Surrogate-model predictions

## cubic diamond (carbon), In_C-Li_i pair
ML-predicted HSE06 results
remark: shallow levels aren't counted
trap level Et − Ev (+/0): 0.6 eV